Rough figures, taken from calculations and perturbed at random

Within approximate HSE06, Zr_Y + V_Y complex carrying total charge -2 in bixbyite Y2O3 is found to have a migration energy (in all three dimensions) of 2.92 eV.
Within approximate r2SCAN, interstitial C atoms [0] in WSe2 (bulk 2H) is found to have a migration barrier (within the (0 0 1) plane) of 2.07 eV.
Within approximate r2SCAN, Mo_Ti with a neighbouring V_Ti in hcp Ti is found to have a kinetic barrier to long-range diffusion (in all three dimensions) of 0.36 eV.
Sn migration by the vacancy mechanism in AlN (P63mc) (wurtzite, on Al's site, paired with a vacancy of Al, charge -2) was studied in approximate HSE06, where its long-range migration barrier (within the (0 0 1) plane) equals 3.4 eV.
Within approximate r2SCAN, C_int in Co (hcp) is found to have a rate-limiting migration barrier (within the (0 0 1) plane) of 1.46 eV.
Interstitial He diffusion in CdTe (F-43m) (zinc-blende, charge 0) was studied in approximate r2SCAN, where its activation energy for migration (in all three dimensions) equals 0.2 eV.
Diffusing Fe interstitials [+1] in zinc-blende AlAs (unpaired electrons: 3) was studied in approximate HSE06, where its diffusion barrier (in all three dimensions) equals 1.06 eV.
Interstitially diffusing Cl in charge state +1 in bixbyite Sc2O3 was studied in approximate r2SCAN, where its migration barrier (in all three dimensions) equals 2.06 eV.
The +3 state of interstitial La in Y3Al5O12 (Ia-3d) (garnet) was studied in approximate HSE06 (remark: r2SCAN's barrier changed by -0.34 eV from the smaller supercell to the larger, so it may not be converged in the cell's size; In r2SCAN a form with the displaced host atom further from the guest, or the host further rearranged, lies up to 0.4 eV below the lowest compact form), where its activation energy for migration (in all three dimensions) equals 1.59 eV.
Al on Hf moving with a neighbouring V_Hf carrying total charge -5 in monoclinic HfO2 was studied in approximate HSE06 (remark: The guest and the vacancy have formal charges of one sign, so they may repel, and be kept together only by the definition), where its rate-limiting migration barrier (along [0 0 1]) equals 2.36 eV.
Within approximate r2SCAN, Ru(Rh) diffusing via V(Rh) in Rh (fcc) is found to have a migration barrier (in all three dimensions) of 2.73 eV.
Sb interstitial, q = +3 in Ga2O3 (C2/m) (β-phase) was studied in approximate r2SCAN, where its activation energy for migration (along [0 1 0]) equals 0.86 eV.
The +4 state of Ge atom at an interstitial site in YF3 (orthorhombic) was studied in approximate r2SCAN, where its migration enthalpy (along [0 1 0]) equals 2.06 eV.
Within approximate r2SCAN, Ca_i carrying total charge +2 in anatase TiO2 is found to have a migration barrier (in all three dimensions) of 0.57 eV.